ML-r2SCAN predicts that Al3Co9Ni4Ir8 [R3m] has a spectral reflectance R(λ) at 450 nm of 60 %.
ML-r2SCAN+rVV10 shifted to the HSE06 gap gives C24H22FeS4O2 [P-1] a direct absorption edge (α = 1 μm⁻¹) of 3.2 eV.
ML-r2SCAN+rVV10 gives amorphous C:H (7 at.% H, density 2.588 g/cm³) (remark: a learned potential made the glass; the potential biases the coordination) a mean coordination number ⟨r⟩ of 3.
ML-r2SCAN gives MnTi2GaC [P4/mmm] a logarithmic volume derivative of the magnetic moment of 1.5.
ML-r2SCAN predicts that SrNb2O6 [P42/mnm] has a me* (∥ ab) of 1.8 m_0.
ML-r2SCAN gives Sc2Pt3Ga5 [Ibam] an imaginary dielectric function ε2(633 nm) of 19.
ML-r2SCAN gives Sr2IrTaO6 [C2/m] a predicted band-gap deformation potential dE_g/d ln V of -3.2 eV.
ML-OFR2 predicts that Ni2F [P-62m] has a min(E_non-FM) − EFM of 5 meV per magnetic atom.